# A fitted model's guesses for possibly hypothetical materials (not simulated directly)

With ML-r2SCAN+rVV10, we obtain for a neutral Te vacancy in DyBiTe3 in R3m (Te-rich) a ΔEf of 2.1 eV.

With ML-r2SCAN, we obtain for a neutral Te vacancy in Zn2SnTe4 in I-4 (Te-rich) a ΔEf of 1.6 eV.

Calculations on a neutral missing calcium atom in CaIr2P2 in #154 (Ca-rich) with ML-r2SCAN+rVV10 yield a ΔEf of 4.1 eV.

With ML-r2SCAN, we obtain for a neutral missing nitrogen atom in K2NH2 in #5 (N-rich) a ΔEf of 0.9 eV.

With ML-r2SCAN+rVV10, we obtain for a neutral missing selenium atom in Zn5Te3Se2 in #4 (Se-rich) a ΔEf of 3.8 eV.

Calculations on a neutral missing sulfur atom in YCuSc4S8 in #160 (S-rich) with ML-HSE06+D3 yield a ΔEf of 4.0 eV.

Calculations on a neutral missing carbon atom in CaGd3Y4C8 in #139 (C-rich) with ML-r2SCAN yield a ΔEf of 0.6 eV.

With ML-r2SCAN, we obtain for a neutral missing gallium atom in Al2Ga6SbAs7 in #121 (Ga-rich) a ΔEf of 3.3 eV.

Calculations on a neutral missing fluorine atom in BaGa(BO3)F2 in #176 (F-rich) with ML-r2SCAN yield a ΔEf of 6.0 eV.

With ML-r2SCAN+rVV10, we obtain for a neutral missing selenium atom in GaGeSe in #166 (Se-rich) a ΔEf of 3.4 eV.

With ML-r2SCAN+rVV10, we obtain for a neutral missing oxygen atom in K2TiO2Se in #63 (O-rich) a ΔEf of 6.1 eV.

With ML-r2SCAN+U, we obtain for a neutral O vacancy in Mg3Al2Si3O12 in C2/m (O-rich) a ΔEf of 6.2 eV.